- Cu4Au3Al4 [I4/mmm, No. 139]: ML-DFT-r2SCAN bulk modulus 142 GPa